Estimates from a network trained on simulations for materials that may not exist (not simulated directly):

Crystal & Symmetry & System & Theory & Diffusion energy barrier [eV] \\
\hline
Sb14TeO24 & P63 & Sb migration by the vacancy mechanism, charge: 3, path: the easiest & ML-HSE06 on a learned potential's paths & 1.32 \\
CaO$_{4}$Y$_{2}$ & Pnma & vacancy-mediated Ca self-diffusion, ion charge: 2, path: the easiest & ML-HSE06 on a learned potential's paths & 0.78 \\
Ca$_{6}$CuNi & P-31c & vacancy-mediated Ca self-diffusion, path: the easiest & ML-r²SCAN on a learned potential's paths & 0.34 \\
Cu$_{4}$S$_{3}$Te & P3m1 & vacancy-mediated Te self-diffusion, path: the easiest & ML-r²SCAN on a learned potential's paths & 0.69 \\
ZnCu2Si2Bi2O9 & C2/c & O migration by the interstitial mechanism, charge: -2, path: the easiest & ML-r²SCAN on a learned potential's paths & 0.90 \\
chalcopyrite silver indium telluride & - & vacancy-mediated Ag self-diffusion, ion charge: 1, path: the easiest & ML-r²SCAN+rVV10 on a learned potential's paths & 0.73 \\
O$_{14}$P$_{5}$Sb & Pnma & vacancy-mediated P self-diffusion, ion charge: 3, path: the easiest & ML-HSE06 on a learned potential's paths & 1.99 \\
BeHgO$_{4}$Si & I-4 & vacancy-mediated O self-diffusion, ion charge: -2, path: the easiest & ML-r²SCAN on a learned potential's paths & 1.08 \\
NaTaO3 & P3m1 & O migration by the vacancy mechanism, charge: -2, path: the easiest & ML-r²SCAN on a learned potential's paths & 0.66 \\
Ca$_{3}$MgSnTe$_{5}$ & R3m & vacancy-mediated Te self-diffusion, ion charge: -2, path: the easiest & ML-r²SCAN on a learned potential's paths & 1.35 \\
Bi$_{2}$CaSn & P4/mmm & vacancy-mediated Bi self-diffusion, ion charge: -3, path: the easiest & ML-r²SCAN+rVV10 on a learned potential's paths & 0.36 \\
W (tungsten) & P6$_{3}$/mmc & vacancy-mediated W self-diffusion, path: the easiest & ML-r²SCAN on a learned potential's paths & 1.97 \\